Predictions of a model fitted to DFT for known or invented materials:

Task: estimate the ML-DD-RSH-CAM with spin-orbit coupling result for Si₂Te₃ (P2₁/c, #14).
Answer: predicted band gap 2.15 eV

Task: estimate the ML-r2SCAN result for BeTa on a-Al₂O₃ (remark: a learned potential made the glass).
Answer: unrelaxed work of separation 2.82 J/m²

Task: estimate the ML-r2SCAN+rVV10 with HSE06 band edges result for orthorhombic CoAsS (010) covered by rhombohedral Bi₂Te₃ (0001).
Answer: valence offset (film less substrate) 0.34 eV

Task: estimate the ML model of a learned potential result for amorphous Si78Cu18La4 oxynitride with 14% N.
Answer: density 2.74 g/cm³

Task: estimate the ML-r2SCAN with HSE06 band edges result for a HfGa₂/GaP (110) Schottky junction (remark: this method failed a lab check).
Answer: electron barrier 1.09 eV

Task: estimate the ML-r2SCAN result for La4BO4I (Cmmm).
Answer: formation energy -2.78 eV/atom

Q: What does ML-PBEsol give for the (11-22) surface of Zr5Bi3 (P63/mcm)?
A: The surface energy is 1.11 J/m2.

Task: estimate the ML-r2SCAN result for Ca5Sn15Se12S8 (P1).
Answer: predicted band gap 0.82 eV